# Output of a DFT surrogate for materials that may not exist (not simulated directly)

Formula & Symmetry & Case & Theory & Remark & Result \\
\hline
BaSc$_2$Te$_4$ & Pnma, No. 62 & $\mathrm{Hf_{Sc}}$ defect, growth conditions most conducive to defect formation & ML-r²SCAN+rVV10 with HSE06 band edges & further charges may be stable & formation energy with the Fermi level at midgap -0.10 eV \\
Li$_3$LaSe$_3$ & R-3, No. 148 & $\mathrm{V_{Se}}$ defect, growth conditions most conducive to defect formation & ML-r²SCAN+rVV10 with HSE06 band edges & further charges may be stable & formation energy with the Fermi level at midgap 0.71 eV \\
Sr(H2PO2)2 & C2/c & interstitial Sr, in the growth that favours it most & ML-r²SCAN with HSE06 band edges & further charges may be stable & formation energy with the Fermi level at midgap 3.85 eV \\
Sb$_2$Se$_2$S & Pnma, No. 62 & $\mathrm{Se_{i}}$ defect, growth conditions most conducive to defect formation & ML-r²SCAN+rVV10 with HSE06 band edges & further charges may be stable & formation energy with the Fermi level at midgap 1.07 eV \\
ordered Hf$_{0.5}$Ti$_{0.5}$O$_2$ & P-1, No. 2 & $\mathrm{Al_{Ti}}$ defect, growth conditions most conducive to defect formation & ML-r²SCAN with HSE06 band edges & further charges may be stable & formation energy with the Fermi level at midgap 0.45 eV \\
Al$_2$Ge$_2$O$_7$ & C2/c, No. 15 & $\mathrm{Cl_{i}}$ defect & an ML model of the study of a defect (r²SCAN, against HSE06's band edges) & further charges may be stable & defect formation energy for a midgap Fermi level, minimized over the allowed atomic chemical potentials 3.24 eV \\
RbSnBi & I-42d, No. 122 & $\mathrm{Bi_{i}}$ defect, growth conditions most conducive to defect formation & ML-r²SCAN+rVV10 with HSE06 band edges & further charges may be stable & formation energy with the Fermi level at midgap 1.36 eV \\
KTa$_3$O$_6$(SeO$_3$)$_2$ & P-3m1, No. 164 & $\mathrm{V_{Ta}}$ defect, growth conditions most conducive to defect formation & ML-r²SCAN with HSE06 band edges & further charges may be stable & formation energy with the Fermi level at midgap 4.74 eV \\